Machine-learning estimates, not calculations

Ni2Si(100) (Co2Si structure) with a Na(110) overlayer | estimated r2SCAN+rVV10 (remark: this method has passed no lab check, and failed one on pairs that react) | ideal work of separation (W_sep): 1.57 J m⁻²
film of tetragonal YB4(100) on monoclinic In6S7(101) | estimated r2SCAN+rVV10 (remark: this method failed a lab check: work of separation) | separation work: 1.62 J m⁻²
film of orthorhombic AuSn4(010) on pyrite-type PdSb2(100) | estimated r2SCAN+rVV10 | separation work: 0.92 J m⁻²
film of orthorhombic Mg2SiO4(100) on tetragonal ScPO4(110) | estimated r2SCAN+rVV10 | separation work: 0.83 J m⁻²
Pm-3m LaPd3(100) on Pm-3m Ni3Si(110) | estimated r2SCAN+rVV10 | separation work: 3.58 J m⁻²
film of rhombohedral Ga2O3(01-12) on orthorhombic FeSe2(010) | estimated r2SCAN+rVV10 | separation work: 0.99 J m⁻²
film of cubic ZrB12(100) on bcc K(100) | estimated r2SCAN+rVV10 | separation work: 1.44 J m⁻²
P-43m Cu3VSe4(110) on Fd-3m Si(100) | estimated r2SCAN+rVV10 | separation work: 1.13 J m⁻²
Ag(001) on MgWO4(−111) (wolframite structure) | estimated r2SCAN+rVV10 (remark: this method failed a lab check: a work of adhesion's change between two substrates) | ideal work of separation (W_sep): 0.58 J m⁻²
Pm-3m VTc(111) on Fm-3m PbSe(111) | estimated r2SCAN+rVV10 (remark: this method failed a lab check: work of separation) | separation work: 2.69 J m⁻²
film of L12 CuAu3(110) on tetragonal Sn(101) | estimated r2SCAN+rVV10 | separation work: 1.92 J m⁻²
film of ε-Cu15Si4(110) on rock-salt LaBi(100) | estimated r2SCAN+rVV10 | separation work: 1.8 J m⁻²
I-42d CdSiAs2(110) on Fm-3m ThO2(111) | estimated r2SCAN+rVV10 | separation work: 0.64 J m⁻²
Pnma CaTiO3(010) on Fdd2 TiP2S6(100) | estimated r2SCAN+rVV10 | separation work: 0.4 J m⁻²
MgTiO3(0001) (ilmenite structure) with a Ca(001) overlayer | estimated r2SCAN+rVV10 (remark: this method failed a lab check: a work of adhesion's change between two substrates) | ideal work of separation (W_sep): 1.63 J m⁻²
film of trigonal HfTe2(0001) on rhombohedral CdCl2(0001) | estimated r2SCAN+rVV10 (remark: this method failed a lab check: work of separation) | separation work: 0.26 J m⁻²
TaN(10−10) (tungsten carbide structure) with a TiAl(101) overlayer | estimated r2SCAN+rVV10 (remark: this method has passed no lab check, and failed one on pairs that react) | ideal work of separation (W_sep): 3.05 J m⁻²
film of tetragonal Ca4As2O(101) on rock-salt KH(100) | estimated r2SCAN+rVV10 | separation work: 0.49 J m⁻²
Fm-3m YP(100) on I4/mmm PbF4(001) | estimated r2SCAN+rVV10 (remark: this method failed a lab check: work of separation) | separation work: 3.03 J m⁻²
Al-terminated V2AlC(0001) (211 MAX structure) with a Ru(0001) overlayer | estimated r2SCAN+rVV10 (remark: this method has passed no lab check, and failed one on pairs that react) | ideal work of separation (W_sep): 4.79 J m⁻²
Pm-3m CuAu3(100) on F-43m InP(100) | estimated r2SCAN+rVV10 (remark: this method failed a lab check: work of separation) | separation work: 2.45 J m⁻²
film of fcc Pd(110) on orthorhombic Pd3B(010) | estimated r2SCAN+rVV10 | separation work: 3.3 J m⁻²
film of fcc Cu(111) on tetragonal PtS(001) | estimated r2SCAN+rVV10 (remark: this method failed a lab check: work of separation) | separation work: 1.59 J m⁻²
film of bcc W(100) on hexagonal AuSn(10-11) | estimated r2SCAN+rVV10 | separation work: 3.76 J m⁻²